A fitted model's guesses.

Task: estimate the ML-r2SCAN result for the (10-10) surface plane of Zr-Pb-Sc compound Zr5Pb3Sc (space group P6_3/mcm, no. 193).
Answer: work function φ 4.20 eV

Task: estimate the ML-r2SCAN+rVV10 with HSE06 band edges result for the Au(110)/ML BiOCl junction (remark: this method failed a lab check).
Answer: Schottky barrier Φn -0.09 eV